Calculated results with some random noise added

Crystal; Symmetry; System; Theory; Transition level above valence band (+1/0) [eV]
monoclinic HfO2; P21/c; Al on Hf's site next to interstitial Li; approximate HSE06 hybrid DFT; 0.42